Be8B12SeSO24 (I222) by ML-r2SCAN meta-GGA → maximum longitudinal piezoelectric strain coefficient 1 pC/N
hexagonal KNaBeF4 (P63) by ML-r2SCAN meta-GGA → maximum longitudinal piezoelectric strain coefficient 3 pC/N
tetragonal CdHfTeO6 (P-421m) by ML-r²SCAN+rVV10 and r²SCAN → maximum longitudinal piezoelectric strain coefficient 2 pC/N
Be2SnGeSb4 (I-4) by ML-r2SCAN meta-GGA → maximum longitudinal piezoelectric strain coefficient 1 pC/N